Estimates, from a fitted model

Columns: ML-estimated band gap E_g [electron volts]; ML-estimated room-temperature thermal conductivity [W/(m K)]
La4BrCl3O4 = 5.49 2.61
NaY(W2O5)2 (#133) = 1.16 3.91
K2.8Rb0.2B6ClO10 = 6.86 2.24
Ge0.05Pb0.95S = 0.55 1.51
AgAsPdS4 = 1.61 1.25
Al2STe2 = 2.55 2.06
BaCdGeS4 = 3.31 1.09
K2DyTl1.5Li1.5Te4 = 1.53 0.54
SrNb2P2O11 = 3.46 2.06
AlZnIn0.92Sb0.08S4 = 3.32 2.20
Ba13HfBr18O6 = 5.14 0.72
Pd0.1Pb0.9Cl2 = 2.79 0.57
chromium selenide bromide = 1.33 3.70
TbBrO = 5.28 3.14
K2PdGe4S4N4 = 2.24 3.19
Cs1.92Rb0.08NaLaCl6 = 6.83 0.68